Crystal & Space group & Theory & Remark & Result \\
\hline
GaInSe & R-3m, #166 & ML-r2SCAN+rVV10 & - & density of states at the Fermi level 0.204 per eV per atom \\
Ru$_{2}$Sc & P6$_{3}$/mmc, #194 & ML-r2SCAN+rVV10 & - & μ_0M_s 0.057 T \\
Zn2Si2AsP3 & C2 & ML-r²SCAN & - & zone-center wavenumber ν$_{LO}$ of the highest longitudinal mode 499 cm^-1 \\
NaLiHfBr6 & P-31c & ML-r2SCAN + spin-orbit coupling & - & conduction-band spin splitting 0.0 meV \\
CoGe$_{2}$Mo$_{7}$Nb$_{14}$ & I4mm, #107 & ML-r²SCAN & - & cell volume per atom 16.7 Å³ per atom \\
RhSiZr$_{2}$ & Amm2, #38 & ML-r²SCAN & - & α$_{s}$ (opaque sample) 41.0 % \\
HfIrPd2 & P4/mmm & ML-r²SCAN & - & predicted E$_{g}$^SOC 0.00 eV \\
Ca$_{3}$N$_{4}$Zr & P6$_{3}$/mmc, #194 & ML-r²SCAN & - & lower limit of lattice thermal conductivity 1.43 W m⁻¹ K⁻¹ \\
CrGa$_{4}$Ge & Cm, #8 & ML-r²SCAN & - & site magnetic moment (max.) 2.52 μ_B \\
Rh$_{4}$Sn$_{6}$Y & I-42m, #121 & ML-r²SCAN & - & rms Fermi velocity ⟨v_F²⟩^(1/2) 4.25 ×10⁵ m/s \\
Ge$_{8}$Na$_{5}$Ni$_{8}$Sn$_{2}$ & P2$_{1}$/m, #11 & ML-r²SCAN & - & reflectance at 650 nm 55.3 % \\
Ca3PbS4 & Pmmm & ML-r2SCAN+rVV10 & - & lattice vibrational free energy at 200 K 10.9 meV atom⁻¹ \\
C$_{2}$Fe$_{2}$P$_{2}$SrTi$_{2}$ & P6/mmm, #191 & ML-r²SCAN & - & spin polarization at the Fermi level -4 % \\
K3InSe3 & Pc & ML-DD-r2SCANH with spin-orbit coupling & - & energy by which the lowest direct gap exceeds the band gap with the DD-r2SCANH functional 0.001 eV \\
Al$_{2}$BiGe & P4/mmm, #123 & ML-r2SCAN+rVV10 & - & reflectance at 550 nm 65.1 % \\
BF$_{4}$H$_{6}$N$_{3}$Si & R3m, #160 & ML-r2SCAN+rVV10 shifted to the HSE06 gap & - & refractive index perpendicular to the c axis at 589 nm 1.50 \\
GaLi$_{2}$Sn & P4/mmm, #123 & ML-r²SCAN & - & elastic constant C$_{12}$ 32 GPa \\
Ag$_{3}$IrMg$_{4}$ & P4/mmm, #123 & ML-r²SCAN & - & Poisson ratio 0.294 \\
AlLa$_{5}$Sr$_{6}$ & Cmmm, #65 & ML-r²SCAN & - & reflectance at 450 nm 56.6 % \\
C$_{8}$H$_{6}$N$_{2}$O$_{4}$ & C222$_{1}$, #20 & ML-r2SCAN + spin-orbit coupling & - & SOC-induced valence-band spin splitting 0.01 meV \\
Ca$_{2}$MgO$_{10}$Sb$_{4}$ & P2$_{1}$/c, #14 & ML-r2SCAN shifted to the HSE06 gap & - & long-wavelength birefringence 0.073 \\
amorphous Al72H13N15 at 2.404 g/cm³ & - & ML-r2SCAN+rVV10 & a learned potential made the glass; the potential biases the coordination & mean coordination number (MCN) 5.0 \\
IrNiSn$_{2}$Y & I4/mcm, #140 & ML-r²SCAN & - & resistivity–mean free path product along the worst axis 20.9 ×10⁻¹⁶ Ω m² \\
LuB$_{2}$ deposited on Ge(001) & - & ML-r2SCAN with HSE06 band edges & this method failed a lab check & hole barrier height 0.23 eV \\